# Output of a DFT surrogate for known or invented materials (not simulated directly)

Calculations on Pt(111)/N-terminated MoN(11−20) (δ-MoN type) with ML-r²SCAN+rVV10 (remark: this method failed a lab check) yield a work of interfacial separation per unit area of 1.96 J/m².